Machine-learned estimates follow: all values approximate what the named method would give, and none is a calculation or measurement. Some random noise has been added.

The estimated r2SCAN number for the interface segregation energy of the B_Si substitutional defect at the buried interface of CoSi (FeSi type)-covered SiGe(110) (remark: an idealized interface) is -0.51 eV.
We report the estimated r2SCAN film-substrate work of separation (including relaxation, with the impurity remaining on the surface where it is more stable) for an overlayer of NiAl(110) on MnP-type NiSi(111) with 7.0 atoms of B per square nanometre at the buried interface (remark: not checked against measurements) as 2.35 J/m2.
What does estimated r2SCAN give for the dopant segregation energy of a single O interstitial located at the Ge(111)/Pt (fcc) boundary (remark: an idealized interface)? about -0.8 eV.
Method: estimated HSE06; property: pair binding energy (neutral charge states, negative if unbound); structure: the O monovacancy next to the As-on-O substitution in cuprite Cu2O; value: 1.1 eV.
The value we adopt for the estimated r2SCAN work of separation (relaxed, with the impurity staying on whichever surface gives the lower energy) of the Cu(001)/Ta3N5(110) (pseudobrookite structure) junction incorporating 9.8 atoms/nm² of S (remark: not checked against measurements) is 0.3 J/m2.
For a system consisting of the Sr(111)/N-ended ε-Fe2N-type Ta2N(-12-11) interface with Zr at a coverage of 0.43 ML (remark: not checked against measurements), the estimated r2SCAN film-substrate work of separation (including relaxation, with the impurity remaining on the surface where it is more stable) is about 1.56 J/m².
For an interstitial H atom at the junction of HfGe2 (C49) and Si(110) (remark: an idealized interface), the segregation energy per dopant atom at the estimated r2SCAN level of theory is -1.3 eV.
The estimated HSE06 prediction for the defect binding energy (pair and separate parts all uncharged, positive means bound) of Hf at a site normally held by W next to one Fe atom adsorbed on the sheet in monolayer WS2 is 2.34 eV.
Using estimated r2SCAN, we find that the energy of segregation (dopant at the optimal interface site minus dopant in the semiconductor) for the Fe interstitial at the interface of amorphous Ta0.9Nb0.1O2.5 on Si(001) (remark: an idealized interface; a learned potential made the glass) is about 0.1 eV.
For a system consisting of an extra Ag atom between lattice sites next to a vacancy left by a missing Al atom in AlAs, the estimated HSE06 binding energy (drop in energy from two distant neutral defects to one neutral pair) is 4.3 eV.
For an interface between Zn and Ge(001) containing an extra Sc atom between lattice sites (remark: an idealized interface), the interfacial segregation energy expected from estimated r2SCAN is about -2.5 eV.
The interfacial segregation energy for the Cl interstitial at the boundary between Si(111) and a film of V3Pd (remark: an idealized interface), according to estimated r2SCAN, is -3.6 eV.
The estimated r2SCAN functional places the interface segregation energy for Se occupying one Ge site at the junction of Ni2Si and Ge(111) (remark: an idealized interface) at -1.8 eV.
The relaxed film-substrate work of separation that estimated r2SCAN+rVV10 assigns to the Li(110)-on-Ta2C(0001) (anti-CdI2 structure) interface carrying a sheet density of 6.5e14 Cl atoms per cm² (remark: this method has passed no lab check, and failed one on pairs that react) is about 0.9 J/m2.
The predicted interfacial work of separation for In(101)/FeB-type TiSi(210) with Zr at a coverage of 1.07 ML between film and substrate (remark: this method has passed no lab check, and failed one on pairs that react), using estimated r2SCAN+rVV10, is 2.7 J/m2.
The estimated HSE06 value of the neutral complex binding energy for a complex of the O-on-N substitution and S at an interstitial site at nearest-neighbour separation in wurtzite GaN is 2.42 eV.
